Calculated results with some random noise added

- MgO (Fm-3m), H interstitial beside Ti substituting for Mg: approximate HSE06 +2/+1 charge-state transition energy above the VBM 3.55 eV
- bixbyite Y2O3, Zr on Y's site next to a vacancy of O: approximate HSE06 ε(0/-1) referenced to the valence band edge 5.11 eV
- polar orthorhombic HfO2 (Pca21), Sr at a Hf site next to Zr substituting for Hf: approximate HSE06 (remark: the host may rearrange around Sr_Hf–Zr_Hf(+2); the host may rearrange around Sr_Hf–Zr_Hf(+1)) +2/+1 level relative to the VBM 0.73 eV
- bixbyite In2O3, nearest-neighbour pair of one N atom in place of a host O atom and interstitial F: approximate HSE06 (remark: N_O–F_i(+4) can rearrange into a lower defect; N_O–F_i(+4) may not be converged; N_O–F_i(+3) can rearrange into a lower defect; N_O–F_i(+3) is lower with its parts further apart; N_O–F_i can rearrange into a lower defect) transition level above valence band (+4/+3) 1.4 eV
- θ-Al2O3 (C2/m), substitutional Ga on the Al sublattice: approximate HSE06 (remark: at or just beyond a band edge in HSE06) 0/-1 level relative to the VBM 7.26 eV
- bulk hexagonal BN, interstitial H and the C_B substitutional defect side by side: approximate HSE06 transition level above valence band (+2/0) 1.84 eV
- HfZrO4 (Pc), first-neighbour pair formed by the Sr_Hf substitutional defect and C at a site normally held by O, an ordered alloy: approximate HSE06 (remark: C_O–Sr_Hf(+4) may not be converged; the host may rearrange around C_O–Sr_Hf(+2)) transition level for +4/+2 relative to the VBM 2.93 eV
- InGaZnO4 (P2/m), vacancy left by a missing Zn atom adjacent to the O vacancy, an ordered alloy: approximate HSE06 (remark: at or just beyond a band edge in HSE06) transition level for 0/-2 relative to the VBM 2.94 eV
- 4H-SiC, nearest-neighbor pair of substitutional Si on the C sublattice and a Sc_Si substitution: approximate HSE06 (remark: Sc_Si–Si_C(+4) may not be converged) E(+4/+3) − E_VBM 0.19 eV
- zinc-blende GaAs (F-43m), Si-on-Ga substitution adjacent to O substituting for As: approximate HSE06 (remark: O_As–Si_Ga(-2) has rearranged away from the named sites) thermodynamic charge transition level (0/-2) from the valence band 1.66 eV
- rutile SnO2, Sb substituting for Sn paired with a missing O atom: approximate HSE06 transition level for +3/+1 relative to the VBM 1.25 eV
- rhombohedral LaAlO3 (R-3c), vacancy on the O sublattice paired with substitutional Si on the Al site at nearest-neighbour distance: approximate HSE06 transition level for +2/+1 relative to the VBM 3.41 eV